# ML estimates

Q: What does ML-r2SCAN+rVV10 with HSE06 band edges give for a TiW(100) (Fd-3m) [bcc (100)]/B4C(010) (Cm) stack (remark: this method failed a lab check)?
A: The n-type Schottky barrier height is 2.23 eV.

Task: estimate the ML-r²SCAN result for Nb and Ti on each other's sites in TiNb15 (Cmmm) (charge: 0).
Answer: defect formation energy E_form of a closely spaced antisite pair -0.09 eV

Task: estimate the ML-r²SCAN result for Cs2Sc2Sb2O7 (P-3m1) (remark: without LO-TO splitting).
Answer: highest Γ-point phonon frequency 869 cm^-1

Task: estimate the ML-HSE06 + SOC result for the junction between AlAs0.9375Sb0.0625 and In0.375Al0.3125Ga0.3125P, strained to AlAs (001) (remark: this method failed a lab check).
Answer: CBO (In0.375Al0.3125Ga0.3125P − AlAs0.9375Sb0.0625) 0.06 eV

Q: What does ML-HSE06 + SOC give for CdSe0.75Te0.25/In0.875Ga0.125As on ZnTe(001) (remark: this method failed a lab check)?
A: The CBO (In0.875Ga0.125As − CdSe0.75Te0.25) is -0.38 eV.

Task: estimate the ML-r²SCAN result for the (100) surface of ScHfNiSi2 (C2/m).
Answer: electron work function 3.55 eV

Task: estimate the ML-r2SCAN+rVV10 with HSE06 band edges result for the GaN(110) (F-43m)/Y3Al5O12(110) (Ia-3d) interface.
Answer: VBO (GaN − Y3Al5O12) 1.60 eV

Q: What does ML-r2SCAN+rVV10 give for KRbSe3 (Cmc2_1)?
A: The m_e* is 0.52 m_0.

Task: estimate the ML-r²SCAN result for Ba4Mg34Ta3Al3Cu6 (Immm).
Answer: rigidity modulus 27.3 GPa

Task: estimate the ML-r2SCAN+rVV10 with HSE06 band edges result for H_i in CdMoWO6 (P-42_1m) (remark: further charges may be stable).
Answer: (0/-) level relative to the valence band maximum 2.09 eV

Task: estimate the ML-RPBE result for Cs2Ni2Ag(0001) (R-3m).
Answer: RPBE-calculated hydrogen adsorption energy ΔE_H* -0.06 eV

Task: estimate the ML-HSE06 result for AcMg3P3(41-50) (R-3) (from the bulk band edges).
Answer: IP 4.48 eV

Task: estimate the ML-r2SCAN with HSE06 band edges result for 4H-SiC(000-1) covered by V3Pt (remark: this method failed a lab check).
Answer: n-type Schottky barrier height 1.24 eV

Q: What does ML-HSE06 + SOC give for the junction between Hg0.25Mg0.75Se and GaSb, strained to InP (110) (remark: this method failed a lab check)?
A: The CBO (GaSb − Hg0.25Mg0.75Se) is 0.40 eV.

Task: estimate the ML-r²SCAN result for ZnO(000-1) covered by Sm.
Answer: interfacial energy σ -7.10 J/m2

Task: estimate the ML-HSE06 result for YPt2Ge (P21/m).
Answer: estimated energy band gap 0.00 eV